Estimates, from a fitted model

Dy2Si1.6Ge0.4O7 | ML-estimated band gap | 5.69 electronvolts
Na$_4$ZnAs$_2$ | ML-estimated band gap | 0.57 electronvolts
Tl$_{1.95}$Rb$_{0.05}$Se | ML-estimated band gap | 0.56 electronvolts
orthorhombic NaDyGeS$_4$ (#58) | ML-estimated band gap | 3.19 electronvolts
ScCo2As3O12 (P63/m) | ML-estimated band gap | 2.92 electronvolts
rhombohedral GaSe$_{0.1}$Te$_{0.9}$ (#160) | ML-estimated band gap | 2.23 electronvolts
W$_{0.2}$Mo$_{0.8}$O$_2$ | ML-estimated band gap | 0.04 electronvolts
In1.99Cu0.02Se2.98 | ML-estimated band gap | 1.67 electronvolts
GaSe$_{0.6}$Te$_{0.4}$ | ML-estimated band gap | 1.57 electronvolts
monoclinic B$_5$C$_3$O$_5$F (#14) | ML-estimated band gap | 4.07 electronvolts
SmYO$_3$ | ML-estimated band gap | 4.81 electronvolts
Ag$_{0.0064}$Cu$_{0.3136}$Bi$_2$Se$_3$ | ML-estimated band gap | 0.71 electronvolts
InP$_{0.88}$Sb$_{0.12}$ | ML-estimated band gap | 1.17 electronvolts
SmNaSe$_2$ | ML-estimated band gap | 2.64 electronvolts
Ba2MnK0.1Ag1.76Se2O2 | ML-estimated band gap | 1.39 electronvolts
Cu$_8$GeSe$_{5.94}$S$_{0.06}$ | ML-estimated band gap | 0.94 electronvolts